formula, space group, functional, result
Mn2Al2CrCuB2, "P3m1, #156", ML-r2SCAN, Drude plasma energy ħΩ_p 2.4 eV
Cr4Co4Pt5, "I4/m, #87", ML-r2SCAN, Drude plasma energy ħΩ_p 2.8 eV
Sc6Rh5Al7, "P6_3/mcm, #193", ML-r2SCAN, Drude plasma energy ħΩ_p 2.2 eV
SrCu2Bi2, "P2_1/m, #11", ML-r2SCAN, r2SCAN plasma frequency 4.2 eV